A fitted model's guesses for known or invented materials:

With ML-r²SCAN+rVV10, we obtain for amorphous Ti67Fe33 at 2.450 g/cm³ (remark: a learned potential made the glass) a Young's modulus of 120 GPa.
With ML-r²SCAN+rVV10, we obtain for amorphous Al67B33 oxynitride with 21% N (remark: a learned potential made the glass) a Young's modulus of 142 GPa.
With ML-r²SCAN+rVV10, we obtain for amorphous Ge46Sb14S30Se10 (remark: a learned potential made the glass) a Young's modulus of 37.7 GPa.
Calculations on a-B90C10 (at.%, mass density 2.435 g cm⁻³) with ML-r²SCAN+rVV10 (remark: a learned potential made the glass) yield a Young's modulus of 372 GPa.
With ML-r²SCAN+rVV10, we obtain for a-La0.42Ti0.38Si0.2O0.188N1.068 (remark: a learned potential made the glass) a Young's modulus of 114 GPa.
Calculations on a-(ZrO2)0.4(TiO2)0.309(Ta2O5)0.143(SiO2)0.149 with ML-r²SCAN+rVV10 (remark: a learned potential made the glass) yield a Young's modulus of 107 GPa.
Calculations on a-Y41Fe16B19Te24 with ML-r2SCAN (remark: a learned potential made the glass; the modulus is about 15% above a fully relaxed glass's) yield a Young's modulus of 57 GPa.
With ML-r²SCAN+rVV10, we obtain for a-B55Si24H21 (mass density 1.552 g cm⁻³) (remark: a learned potential made the glass) a Young's modulus of 65 GPa.
Calculations on a-Si0.58Ca0.29Y0.13O0.706N0.626 with ML-r²SCAN+rVV10 (remark: a learned potential made the glass) yield a Young's modulus of 116 GPa.
Calculations on amorphous La51Fe42Al7 oxide with ML-r²SCAN+rVV10 (remark: a learned potential made the glass) yield a Young's modulus of 84 GPa.
Calculations on a-(La2O3)0.307(TiO2)0.366(SiO2)0.327 with ML-r²SCAN+rVV10 (remark: a learned potential made the glass) yield a Young's modulus of 85 GPa.
With ML-r²SCAN+rVV10, we obtain for amorphous Zr50Se50 (remark: a learned potential made the glass) a Young's modulus of 86 GPa.
With ML-r²SCAN+rVV10, we obtain for a-(SiO2)0.671(Al2O3)0.198(GeO2)0.132 (remark: a learned potential made the glass) a Young's modulus of 75 GPa.
With ML-r²SCAN+rVV10, we obtain for a-Sn40Se60 (at.%) (remark: a learned potential made the glass) a Young's modulus of 24.3 GPa.
Calculations on a-Ta0.87Ca0.13O1.129N0.784 with ML-r²SCAN+rVV10 (remark: a learned potential made the glass) yield a Young's modulus of 125 GPa.
With ML-r²SCAN+rVV10, we obtain for amorphous Si69Li20Co11 oxide (remark: a learned potential made the glass) a Young's modulus of 66 GPa.
With ML-r²SCAN+rVV10, we obtain for a-(ZnO)0.58(MgO)0.36(SiO2)0.06 (remark: a learned potential made the glass) a Young's modulus of 99 GPa.
With ML-r²SCAN+rVV10, we obtain for a-Ge28Sb38S34 (remark: a learned potential made the glass) a Young's modulus of 32.4 GPa.
Calculations on a-(SiO2)0.974(Nb2O5)0.026 with ML-r²SCAN+rVV10 (remark: a learned potential made the glass) yield a Young's modulus of 65 GPa.
Calculations on amorphous Si87Ca9P4 oxynitride with 45% N with ML-r²SCAN+rVV10 (remark: a learned potential made the glass) yield a Young's modulus of 136 GPa.
With ML-r2SCAN, we obtain for Ni52Ta9B39 metallic glass (remark: a learned potential made the glass; the modulus is about 15% above a fully relaxed glass's) a Young's modulus of 190 GPa.
With ML-r²SCAN+rVV10, we obtain for a-B0.73Al0.27O0.814N0.458 (remark: a learned potential made the glass) a Young's modulus of 92 GPa.
With ML-r²SCAN+rVV10, we obtain for amorphous Al56Si37Co7 oxide (remark: a learned potential made the glass) a Young's modulus of 107 GPa.
Calculations on amorphous Sn73Ge19Zn5Si3 oxide with ML-r²SCAN+rVV10 (remark: a learned potential made the glass) yield a Young's modulus of 112 GPa.